These calculated values have been blurred a little, so none is exact

Formula & System & Functional & Remark & Result \\
\hline
4H-SiC & Be substitutional on Si paired with a B substitutional on C & approximate HSE & B_C–Be_Si(+2) can rearrange into a lower defect; B_C–Be_Si(+2) has rearranged away from the named sites; B_C–Be_Si can rearrange into a lower defect & binding energy (positive if they attract) (B_C(+1) + Be_Si(0) + h⁺ → B_C–Be_Si(+2)) 2.98 eV \\
InP & In-site vacancy paired with a S substitutional on P & approximate HSE & S_P–v_In(+4) can rearrange into a lower defect; the host may rearrange around S_P–v_In(+4); S_P–v_In(+1) can rearrange into a lower defect; S_P–v_In can rearrange into a lower defect; at or just beyond a band edge in HSE06 & transition level below conduction band (+4/+1) 1.55 eV \\